amorphous Al59C38Nb3 oxide was studied in ML-r²SCAN+rVV10 (remark: a learned potential made the glass), where its density (d) equals 3.06 g/cm3.
Within ML-r²SCAN+rVV10, a-SiBZnOx (Si:B:Zn = 39:38:23) (remark: a learned potential made the glass) is found to have a density (d) of 2.68 g/cm3.
Within ML-r²SCAN+rVV10, amorphous Ge38Se44Sc18 (remark: a learned potential made the glass) is found to have a density (d) of 4.59 g/cm3.
Within ML-r²SCAN+rVV10, a-ZnGeHfGaOx (Zn:Ge:Hf:Ga = 41:32:19:8) (remark: a learned potential made the glass) is found to have a density (d) of 6.00 g/cm3.
Within ML-r²SCAN+rVV10, a-SnAlInOx (Sn:Al:In = 54:40:6) (remark: a learned potential made the glass) is found to have a density (d) of 5.56 g/cm3.
Within ML-r²SCAN+rVV10, amorphous silicon boron phosphorus oxide (B/(Si+B+P) = 0.18, P/(Si+B+P) = 0.05) (remark: a learned potential made the glass) is found to have a density (d) of 2.15 g/cm3.
amorphous Sb34P28Te38 was studied in ML-r²SCAN+rVV10 (remark: a learned potential made the glass), where its density (d) equals 5.34 g/cm3.
Within ML-r²SCAN, amorphous Fe55P31Nb14 (remark: a learned potential made the glass) is found to have a density (d) of 6.97 g/cm3.